These calculated values have been blurred a little, so none is exact

approximate HSE06 predicts that Sc at a site normally held by Si immediately neighbouring Ge on the Si sublattice in 4H-SiC has a 0/-1 thermodynamic level (from VBM) of 0.39 eV.
approximate HSE06 predicts that a complex of the Be_Al substitutional defect and the Si-on-Al substitution at nearest-neighbour separation in zinc-blende AlAs has a binding energy (positive if they attract) (Fermi level at mid-gap) of 0.61 eV.
approximate HSE06 predicts that a W atom occupying a Hf site beside Ba at a Hf site in monoclinic HfO2 (remark: the host may rearrange around Ba_Hf–W_Hf(+2); the host may rearrange around Ba_Hf(0)) has an energy gain upon Ba_Hf(0) + W_Hf(+2) → Ba_Hf–W_Hf(+2) of -0.31 eV.
approximate HSE06 gives Al in place of one Zn atom paired with Cl replacing an O atom in B4 ZnO a neutral binding energy of -0.88 eV.